Estimated by a model fitted to DFT

Q: What does ML-estimated r2SCAN+rVV10 give for Mo(110)/ReB₂(10−10) (rhenium diboride structure) (remark: this method has passed no lab check, and failed one on pairs that react)?
A: The ideal work of separation (W_sep) is 5.6 J m-2.